Estimates from a network trained on simulations:

amorphous 76.5SiO2-16.7K2O-6.8B2O3 (mol%) was studied in ML-r²SCAN (remark: a learned potential made the glass), where its static dielectric constant equals 5.26.
a-Ge13Se58Te29 was studied in ML-r²SCAN (remark: a learned potential made the glass), where its static dielectric constant equals 15.0.
Within ML-r²SCAN, amorphous 63BaO-37PbO (mol%) (remark: a learned potential made the glass) is found to have a static dielectric constant of 15.5.
a-Ge63Se37 was studied in ML-r²SCAN (remark: a learned potential made the glass), where its static dielectric constant equals 21.4.
a-Si90H10 (2.516 g/cm3) was studied in ML-r²SCAN (remark: a learned potential made the glass), where its static dielectric constant equals 17.4.
Within ML-r²SCAN, a-Si93N7 (2.456 g/cm3) (remark: a learned potential made the glass) is found to have a static dielectric constant of 17.5.
amorphous Ta61W25Nb14 oxide was studied in ML-r²SCAN (remark: a learned potential made the glass), where its static dielectric constant equals 17.3.
amorphous B74Sb15Si7As4 oxide was studied in ML-r²SCAN (remark: a learned potential made the glass), where its static dielectric constant equals 4.96.
Within ML-r²SCAN, amorphous 31.6Al2O3-53.9SnO2-14.5MgO (mol%) (remark: a learned potential made the glass) is found to have a static dielectric constant of 11.6.
Within ML-r²SCAN, amorphous 47.1Al2O3-52.9BaO (mol%) (remark: a learned potential made the glass) is found to have a static dielectric constant of 10.9.
amorphous Zr76Al16W8 oxide was studied in ML-r²SCAN (remark: a learned potential made the glass), where its static dielectric constant equals 20.4.
a-As16Si17Ge67 was studied in ML-r²SCAN (remark: a learned potential made the glass), where its static dielectric constant equals 20.1.
a-Ag22Se71S7 was studied in ML-r²SCAN (remark: a learned potential made the glass), where its static dielectric constant equals 18.3.
Within ML-r²SCAN, amorphous Hf65Zr19Y16 oxynitride with 28% N (remark: a learned potential made the glass) is found to have a static dielectric constant of 23.1.
amorphous 60.7TiO2-34.6ZrO2-4.7La2O3 (mol%) was studied in ML-r²SCAN (remark: a learned potential made the glass), where its static dielectric constant equals 27.5.
amorphous 64TiO2-36TeO2 (mol%) was studied in ML-r²SCAN (remark: a learned potential made the glass), where its static dielectric constant equals 26.1.